Estimated by a model fitted to DFT

At the estimated r2SCAN+rVV10 level, GdSb(100) (Fm-3m) grown on Gd2BiO2(001) (I4/mmm) shows an interface separation energy of 1.46 J m-2.
According to estimated r2SCAN+rVV10, Sb2Se3(100) (Pnma) grown on Sr2Ta2O7(010) (Cmcm) has an interface separation energy of 0.29 J m-2.
According to estimated r2SCAN+rVV10, Pm-3m TaIr3(111) on Pm-3m ScPt(110) has an interface separation energy of 4.02 J m-2.
According to estimated r2SCAN+rVV10, Rh2P(100) (Fm-3m) grown on RuB2(110) (Pmmn) has an interface separation energy of 4.74 J m-2.
According to estimated r2SCAN+rVV10, Ca(001) on Y-ended YB2(11−21) (aluminium diboride structure) (remark: this method has passed no lab check, and failed one on pairs that react) has a work of interfacial separation per unit area of 1.25 J m-2.
According to estimated r2SCAN+rVV10, ZrTe3(001) (P2_1/m) grown on Nd2O2Se(01-11) (P-3m1) (remark: this method failed a lab check: work of separation) has an interface separation energy of 0.52 J m-2.
According to estimated r2SCAN+rVV10, PbTiO3(100) (P4mm) grown on AgScO2(01-12) (R-3m) has an interface separation energy of 1.39 J m-2.
At the estimated r2SCAN+rVV10 level, AlTaO4(010) (Pbcn) grown on Ga2O3(0001) (R-3c) shows an interface separation energy of 1.72 J m-2.
At the estimated r2SCAN+rVV10 level, Ti2AlN(0001) (P6_3/mmc) grown on Li3Sb(111) (Fm-3m) (remark: this method failed a lab check: work of separation) shows an interface separation energy of 1.61 J m-2.
According to estimated r2SCAN+rVV10, Pm-3m RbCaF3(100) on F-43m CuCl(110) has an interface separation energy of 0.23 J m-2.
According to estimated r2SCAN+rVV10, P42/mnm MgF2(100) on P-31m BaSb2O6(11-20) has an interface separation energy of 0.85 J m-2.
At the estimated r2SCAN+rVV10 level, NbN(10-10) (P-6m2) grown on ScTaO4(110) (P2/c) (remark: this method failed a lab check: work of separation) shows an interface separation energy of 1.19 J m-2.
At the estimated r2SCAN+rVV10 level, Ni3Sn4(20-1) (C2/m) grown on TiSi2(111) (Fddd) shows an interface separation energy of 2.38 J m-2.
According to estimated r2SCAN+rVV10, Ti3Se4(10-10) (P6_3/m) grown on HfO2(110) (Fm-3m) (remark: this method failed a lab check: work of separation) has an interface separation energy of 1.81 J m-2.
At the estimated r2SCAN+rVV10 level, NbSe2(0001) (P6_3/mmc) grown on HfIr3(111) (Pm-3m) shows an interface separation energy of 2.03 J m-2.
According to estimated r2SCAN+rVV10, PtF4(100) (Fdd2) grown on BaSiO3(001) (P2_12_12_1) has an interface separation energy of 0.87 J m-2.
At the estimated r2SCAN+rVV10 level, WC(10-10) (P-6m2) grown on Ti3AlN(110) (Pm-3m) shows an interface separation energy of 5.29 J m-2.
According to estimated r2SCAN+rVV10, NdNbO4(010) (C2/c) grown on InPO4(011) (Cmcm) has an interface separation energy of 1.17 J m-2.
At the estimated r2SCAN+rVV10 level, MgBr2(0001) (P-3m1) grown on GaN(110) (F-43m) shows an interface separation energy of 0.3 J m-2.
At the estimated r2SCAN+rVV10 level, TiSi2(010) (Cmcm) grown on HfRu(110) (Pm-3m) shows an interface separation energy of 3.99 J m-2.
According to estimated r2SCAN+rVV10, Ta2GaC(0001) (P6_3/mmc) grown on MgBr2(0001) (P-3m1) (remark: this method failed a lab check: work of separation) has an interface separation energy of 0.19 J m-2.
At the estimated r2SCAN+rVV10 level, Pt2Si3(0001) (P6_3/mmc) grown on Zr2InN(0001) (P6_3/mmc) shows an interface separation energy of 4.13 J m-2.
According to estimated r2SCAN+rVV10, the interface between Pb(111) and BN(0001) (layered boron nitride structure) (remark: this method failed its lab check) has a work of interfacial separation per unit area of 0.32 J m-2.
At the estimated r2SCAN+rVV10 level, Na2HgO2(001) (I4/mmm) grown on CaSO4(010) (Cmcm) shows an interface separation energy of 0.37 J m-2.